Estimates only: a machine-learned model predicted what each named method would give, and no value below is a calculation or measurement. Some random noise has been added.

Turning to the interface between Cu(111) and Ti₂N(111) (anti-rutile type) containing 3.1 Cl atoms per square nanometre (remark: this method has passed no lab check, and failed one on pairs that react), the surrogate r2SCAN+rVV10 work of separation after relaxation amounts to 0.7 J m⁻².
Surrogate r2SCAN predicts the work of separation (relaxed, with the impurity staying on whichever surface gives the lower energy) for LaB₆(111) (calcium hexaboride type) coated with Bi(0001), with Cl at a coverage of 1.71 ML at the boundary (remark: not checked against measurements) to be 0.14 J m⁻².
As for the Ga(010)/TiO₂(110) (rutile structure) stack with Si at a dose of 3.5e14 cm^-2 between the layers (remark: this method failed a lab check: a work of adhesion's change between two substrates), the work of separation (relaxed separated slabs minus the joined interface, per unit area, with the impurity on its preferred side) with surrogate r2SCAN+rVV10 comes out at 1.1 J m⁻².
If surrogate r2SCAN+rVV10 is used for La₂SiO₅(-101) (X1 oxyorthosilicate type) covered first with 2.8 C atoms per square nanometre and then with Re(0001) (remark: this method failed a lab check: a work of adhesion's change between two substrates), the resulting work of separation (relaxed, with the impurity staying on whichever surface gives the lower energy) is 1.2 J m⁻².
Applied to the Co(0001)/ScPO₄(100) (zircon type) interface after the addition of 1/3 ML of Cl (remark: this method failed a lab check: a work of adhesion's change between two substrates), surrogate r2SCAN+rVV10 gives the relaxed separation work as 0.4 J m⁻².
According to surrogate r2SCAN, the relaxed separation work for an overlayer of W(110) on Hf-terminated HfB₂(0001) (aluminium diboride type) with N at a coverage of 0.50 ML at the buried interface (remark: not checked against measurements) equals 4.15 J m⁻².
Estimated work of separation for Cu(001) on B-terminated TaB₂(0001) (aluminium diboride type) with a sheet density of 5.3e14 N atoms per cm² between them (remark: this method has passed no lab check, and failed one on pairs that react) (surrogate r2SCAN+rVV10): 2.4 J m⁻².
Question: For a layer of Ir(111) on a substrate of ZnO(10-10) (wurtzite type) with Cr at an areal density of 9.9 nm^-2 sandwiched between them (remark: not checked against measurements), what is the interfacial work of separation (both surfaces relaxed, impurity retained by the one that binds it more strongly) in surrogate r2SCAN? Answer: 2.2 J m⁻².
The work of separation (relaxed, with the impurity staying on whichever surface gives the lower energy) that surrogate r2SCAN assigns to the interface between Pt₃Sn(111) and O-terminated PdCoO₂(0001) (delafossite type) containing C at 1/4 monolayer coverage (remark: not checked against measurements) is 1.42 J m⁻².
The entry for Ta(110) in contact with YOF(0001) (rhombohedral oxyfluoride type) across an interface containing Mg at 0.25 monolayer coverage (remark: not checked against measurements) records the surrogate r2SCAN relaxed work of adhesion as about 0.3 J m⁻².
We report the surrogate r2SCAN relaxed film-substrate work of separation for Cu₃Au(111)/TiO₂(110) (rutile structure) with S at 9.4 atoms per nm² between film and substrate (remark: not checked against measurements) as 0.3 J m⁻².
What does surrogate r2SCAN+rVV10 give for the work of separation after relaxation of Ti-terminated Ti₅Si₃(0001) (Mn5Si3 type) coated with Ag(111), with 10.5 C atoms per square nanometre at the boundary (remark: this method has passed no lab check, and failed one on pairs that react)? about 1.36 J m⁻².
For the interfacial work of separation for an interface holding a sheet density of 1.3e15 H atoms per cm² between Cd(0001) and RhSi(001) (FeSi type) (remark: this method has passed no lab check, and failed one on pairs that react), the surrogate r2SCAN+rVV10 value is 0.76 J m⁻².
For Al-terminated Nb₂AlC(0001) (211 MAX type) covered first with 0.42 ML of N and then with Au(001) (remark: this method has passed no lab check, and failed one on pairs that react), the relaxed separation energy per unit area expected from surrogate r2SCAN+rVV10 is 3.0 J m⁻².
The entry for the Al(111)/B-terminated TaB₂(0001) (aluminium diboride type) stack with a sheet density of 1.7e14 C atoms per cm² between the layers (remark: not checked against measurements) records the surrogate r2SCAN work of separation (relaxed, with the impurity staying on whichever surface gives the lower energy) as 1.69 J m⁻².
Next is TiAl(101) on ZrO2-terminated BaZrO₃(001) (cubic perovskite type) with 9.7 N atoms per square nanometre trapped beneath the film (remark: not checked against measurements), where surrogate r2SCAN puts the impurity-modified work of separation at 1.15 J m⁻².
With the surrogate r2SCAN functional, the impurity-modified work of separation for the Sn(100)/ZrO₂(110) (polar orthorhombic hafnia structure) stack with a sheet density of 5.4e14 O atoms per cm² between the layers (remark: not checked against measurements) works out to 1.2 J m⁻².
Property: film-substrate work of separation (including relaxation, with the impurity remaining on the surface where it is more stable); system: Rh(111) deposited over a sheet density of 9.9e14 O atoms per cm² on Li₂O(111) (antifluorite type) (remark: this method failed a lab check: a work of adhesion's change between two substrates); surrogate r2SCAN+rVV10 value: 0.6 J m⁻².
